Compound; Method; Interfacial contact potential [eV]
R-3m Sb(0001) on Cmcm TiSi2(010); ML-r2SCAN+rVV10; 0.5
FeNi₃(100) with a rock-salt NbN(100) overlayer; ML-r2SCAN+rVV10; -1.7